Rough figures, taken from calculations and perturbed at random

We ran approximate HSE on the (Zn(Al)–Ti(Al)) defect complex in alpha-aluminum oxide and found that its (0/−) acceptor level above the valence band is 4.54 eV. When the (Ca(Al)–C(N)) defect complex in 2H-aluminum nitride is calculated with approximate HSE (remark: C_N–Ca_Al(+4) may not be converged), the (4+/0) transition level above the valence band is 0.66 eV. We ran approximate HSE on the (V(O)–C(O)) defect complex in HfO2 (hafnia) (space group Pca2_1) and found that its binding energy ((C(O)-V(O))^3+ from C(O)^+ + V(O)^2+, isolated defects minus complex) is 0.83 eV. When the (Cl(O)–C(O)) defect complex in m-zirconium dioxide is calculated with approximate HSE (remark: the host may rearrange around C_O–Cl_O(+7); C_O–Cl_O(+7) may not be converged; C_O(+6) may not be converged; the host may rearrange around Cl_O(+3); a level of C_O–Cl_O may be missing), the binding energy (Fermi level at the host's own trapped hole's level, isolated defects minus complex) is -1.18 eV. When As on Si's site next to Ga on Si's site in 4H-SiC (space group P63mc) is calculated with approximate HSE, the binding energy (neutral pair from neutral constituents, isolated defects minus complex) is 3.62 eV.